ML estimates for known or invented materials:

Crystal & Symmetry & System & Theory & Remark & Result \\
\hline
tetragonal La$_2$SnTl & P4/mmm & (102) surface plane & ML-DFT-r2SCAN & - & γ$_{surf}$ 0.73 J m⁻² \\
bixbyite Lu$_2$O$_3$(100)/trigonal CaMg$_2$As$_2$(0001) interface & - & - & ML-r²SCAN+rVV10 & this method failed a lab check & W$_{sep}$ 1.58 J m⁻² \\